Surrogate-model predictions

| Crystal | Method | Remark | Ideal work of separation [J m-2] |
|---|---|---|---|
| P4/mmm TaRu(101) on Fm-3m Ir(111) | estimated r2SCAN+rVV10 | - | 6.2 |
| cubic HfN (100) on tetragonal Ta<sub>3</sub>B<sub>2</sub> (111) | estimated r2SCAN+rVV10 | - | 2.93 |
| cubic pyrochlore Ca<sub>2</sub>Nb<sub>2</sub>O<sub>7</sub> (110) on thortveitite-type In<sub>2</sub>Si<sub>2</sub>O<sub>7</sub> (010) | estimated r2SCAN+rVV10 | - | 0.91 |
| TiSi<sub>2</sub> (001) (Fddd) on cubic Fe<sub>3</sub>O<sub>4</sub> (100) | estimated r2SCAN+rVV10 | - | 2.31 |
| orthorhombic TiSi (110) on cubic SrMg (110) | estimated r2SCAN+rVV10 | - | 1.76 |
| P63/m AcCl3(10-10) on I4/mmm Bi2O2Te(101) | estimated r2SCAN+rVV10 | - | 0.22 |
| 1T-PtTe<sub>2</sub> (0001) on orthorhombic CaAg (001) | estimated r2SCAN+rVV10 | - | 1.22 |
| face-centered cubic Pd (110) on tetragonal Na<sub>2</sub>HgO<sub>2</sub> (110) | estimated r2SCAN+rVV10 | this method failed a lab check: work of separation | 1.33 |
| tetragonal Sn (100) on hexagonal Co (10-11) | estimated r2SCAN+rVV10 | - | 2.77 |
| CrSi2-type NbGe<sub>2</sub> (10-10) on tetragonal Nb<sub>5</sub>Si<sub>3</sub> (110) | estimated r2SCAN+rVV10 | - | 4.09 |
| orthorhombic V<sub>3</sub>B<sub>4</sub> (001) on face-centered cubic Au (111) | estimated r2SCAN+rVV10 | - | 3.51 |
| orthorhombic LaOS (111) on tetragonal SrHCl (001) | estimated r2SCAN+rVV10 | - | 0.33 |
| rutile-type RuO<sub>2</sub> (101) on orthorhombic NiGe (011) | estimated r2SCAN+rVV10 | - | 1.5 |
| rhombohedral SrSn<sub>2</sub>As<sub>2</sub> (0001) on hexagonal YGa<sub>2</sub> (0001) | estimated r2SCAN+rVV10 | - | 1.71 |
| Pm-3m ZrRu(100) on Pm-3n V3Si(110) | estimated r2SCAN+rVV10 | - | 5.47 |
| tetragonal Ti<sub>4</sub>O<sub>5</sub> (100) on face-centered cubic Ac (111) | estimated r2SCAN+rVV10 | - | 1.93 |
| tetragonal PaAs<sub>2</sub> (001) on orthorhombic Y<sub>3</sub>Ge<sub>5</sub> (011) | estimated r2SCAN+rVV10 | - | 1.29 |
| orthorhombic Pd<sub>7</sub>Se<sub>4</sub> (110) on orthorhombic KCuO<sub>2</sub> (110) | estimated r2SCAN+rVV10 | this method failed a lab check: work of separation | 0.88 |
| Fm-3m NbN(100) on C2/m Nb2Se(001) | estimated r2SCAN+rVV10 | - | 1.31 |
| Pm-3m NbIr3(111) on I4/mmm K2HgO2(001) | estimated r2SCAN+rVV10 | this method failed a lab check: work of separation | 0.56 |
| C2/m Ga4GeO8(001) on F-43m AlP(110) | estimated r2SCAN+rVV10 | - | 1.92 |
| monoclinic TiO (001) on tetragonal FeNi (101) | estimated r2SCAN+rVV10 | - | 2.64 |
| face-centered cubic Ac (111) on cubic HfW<sub>2</sub> (111) | estimated r2SCAN+rVV10 | - | 3.06 |
| tetragonal TiGa<sub>3</sub> (112) on orthorhombic V<sub>6</sub>Si<sub>5</sub> (010) | estimated r2SCAN+rVV10 | - | 3.25 |